Estimates for ideal, clean interfaces

Fm-3m Ir2P(111) on C2/c LaNbO4(22-1); ML-estimated r2SCAN+rVV10 (remark: this method failed a lab check: work of separation); work per unit area to separate the interface into two free surfaces: 1.1 J/m^2
Au(100)/Bi2SiO5(100); ML-estimated r2SCAN+rVV10 (remark: this method failed a lab check: work of separation); work per unit area to separate the interface into two free surfaces: 1 J/m^2
I-42d SiO2(110) on R-3 SbI3(10-11); ML-estimated r2SCAN+rVV10; work per unit area to separate the interface into two free surfaces: 1.1 J/m^2
LaTe(100)/CaO(100); ML-estimated r2SCAN+rVV10 (remark: this method failed a lab check: work of separation); work per unit area to separate the interface into two free surfaces: 0.5 J/m^2
NbRh3(100)/Hf2S(0001); ML-estimated r2SCAN+rVV10; work per unit area to separate the interface into two free surfaces: 5.4 J/m^2
Si2N2O(110)/ScBO3(10-11); ML-estimated r2SCAN+rVV10; work per unit area to separate the interface into two free surfaces: 1.8 J/m^2
Ti5Al2C3(0001)/SnO2(110); ML-estimated r2SCAN+rVV10 (remark: this method failed a lab check: work of separation); work per unit area to separate the interface into two free surfaces: 4.3 J/m^2
Sc(0001) on fluorite-structured CeO2(110); ML-estimated r2SCAN+rVV10 (remark: this method failed a lab check: a work of adhesion's change between two substrates); reversible work per unit area to separate the interface into two free surfaces: 4 J/m^2